According to ML-r²SCAN+rVV10, a Cu(001)/Ta-terminated 211 MAX-type Ta2AlC(0001) stack (remark: this method failed a lab check) has a work of separation of 4.5 J m-2.